# Values estimated by a neural network for real and hypothetical materials

* triclinic CaAl2GeO6 [P1, No. 1]: ML-r2SCAN+U longitudinal elastic wave velocity (vl) 8.0 km s⁻¹
* monoclinic BaN2H4 [P2_1/c, No. 14]: ML-r2SCAN longitudinal elastic wave velocity (vl) 3.3 km s⁻¹
* monoclinic Rh3Ag2Cu [Cm, No. 8]: ML-r2SCAN longitudinal elastic wave velocity (vl) 4.8 km s⁻¹
* orthorhombic Zr3MgN [Cmcm, No. 63]: ML-r2SCAN longitudinal elastic wave velocity (vl) 6.0 km s⁻¹